# Machine-learning estimates for real and hypothetical materials

ML-r2SCAN run on Y₂Hf₂Ga₈Ir₇Pt (space group P4/mmm, tetragonal) finished: plasma frequency = 3.72 eV
ML-r2SCAN run on RhIrZn₂ (space group Cm, monoclinic) finished: plasma frequency = 4.84 eV
ML-r2SCAN run on Fe₃NiRhIrAl₃ (space group P6̄, hexagonal) finished: plasma frequency = 3.92 eV
ML-r2SCAN run on Nb5Mn4Ru (space group P4/mmm) finished: plasma frequency = 4.20 eV
ML-r2SCAN run on VCrSi₄ (space group C2/m, monoclinic) finished: plasma frequency = 3.57 eV
ML-r2SCAN run on Ba2Co2Pt (space group Cm) finished: plasma frequency = 2.07 eV
ML-r2SCAN+rVV10 run on MnTa₃Te₈ (space group R3m, rhombohedral) finished: plasma frequency = 1.77 eV
ML-r2SCAN run on MgZn₁₈Pt₆Rh₃ (space group C2/c, monoclinic) finished: plasma frequency = 4.32 eV
ML-r2SCAN run on Sr₃Ga₁₁ (space group Immm, orthorhombic) finished: plasma frequency = 4.67 eV
ML-r2SCAN+rVV10 run on La2CoSb4 (space group P-4m2) finished: plasma frequency = 3.57 eV
ML-r2SCAN run on Co₄PdAu₃ (space group Immm, orthorhombic) finished: plasma frequency = 5.64 eV
ML-r2SCAN+rVV10 run on In₂Sn₂Se₃ (space group R3̄m, rhombohedral) finished: plasma frequency = 1.14 eV
ML-r2SCAN run on CaY₂In₂ (space group P4/mbm, tetragonal) finished: plasma frequency = 2.68 eV
ML-r2SCAN run on Y₃Rh₉In₂ (space group Immm, orthorhombic) finished: plasma frequency = 2.90 eV
ML-r2SCAN run on Ba₆TaGa₃NiAs₃Pt₁₈ (space group P1̄, triclinic) finished: plasma frequency = 2.10 eV
ML-r2SCAN run on PtVH₄ (space group I4₁md, tetragonal) finished: plasma frequency = 2.53 eV
ML-r2SCAN run on Hf₅Fe₄Ni (space group P4/mmm, tetragonal) finished: plasma frequency = 3.33 eV
ML-r2SCAN run on Sn6CO2 (space group Pnnm) finished: plasma frequency = 2.77 eV
ML-r2SCAN run on Zn₂₅Fe₇NiPt₂₈Au₂ (space group C2/m, monoclinic) finished: plasma frequency = 3.96 eV
ML-r2SCAN run on ZrFe₂GeC (space group Cmcm, orthorhombic) finished: plasma frequency = 1.88 eV
ML-r2SCAN run on YbNiGeN (space group P4/nmm, tetragonal) finished: plasma frequency = 2.66 eV
ML-r2SCAN run on BaLa₆Zn₂Ga₃AgAu₂ (space group P4mm, tetragonal) finished: plasma frequency = 2.61 eV
ML-r2SCAN run on Sr2Al3InGaGe3 (space group Imm2) finished: plasma frequency = 4.54 eV
ML-r2SCAN run on Zr₈CS₂ (space group C2/m, monoclinic) finished: plasma frequency = 2.28 eV